1. Sr2Y3MgAs3O3 in P6_3mc, #186, neutral vacancy on the Y sublattice, Y-rich: ML-r2SCAN meta-GGA energy of formation 6.63 eV